jervisite (NaScSi2O6) by ML-r2SCAN shifted to the HSE06 gap => η_max of an ideal 0.5 μm thick solar cell (direct transitions only) 0.0 %
Sr2La [C2/m, monoclinic] by ML-DFT-r2SCAN => ρλ along the most favorable axis 41.4 ×10⁻¹⁶ Ω m²
BiMg2V3O12 [C2/c, monoclinic], at a temperature of 300 K by ML-r2SCAN+U => median mean free path of heat-carrying phonons 24.5 nm
La6In7Ni6Bi13Au3 [P4/mmm, tetragonal] by ML-r2SCAN+rVV10 => ρλ along the most favorable axis 23.8 ×10⁻¹⁶ Ω m²